Values estimated by a neural network (not first-principles results).

crystal	functional	remark	formation energy E_f [eV per atom]
melt-quenched amorphous Sb49S36Ge15	ML-r2SCAN+rVV10	a learned potential made the glass	-0.06